Properties predicted by machine learning for possibly hypothetical materials (not calculations)

| Compound | Space group | Functional | Band center of the strongest IR absorption [cm⁻¹] |
|---|---|---|---|
| CaMnP2Se6 | C2 | ML-r2SCAN+rVV10 and PBEsol+U | 444 |
| PdZnMgO₄ | Imma, #74 | ML-r2SCAN | 513 |
| Sb2Te2S | Pnma | ML-r2SCAN+rVV10 and r2SCAN | 83 |
| AuSrF₆ | P-1, #2 | ML-r2SCAN | 495 |
| RaSrF4 | I4/mcm | ML-r2SCAN and HSE06 | 198 |
| InO | P6₃/mmc, #194 | ML-r2SCAN+rVV10 and r2SCAN | 358 |
| AlInZnS₄ | F-43m, #216 | ML-r2SCAN | 314 |
| KYO2 | Pnma | ML-r2SCAN and HSE06 | 277 |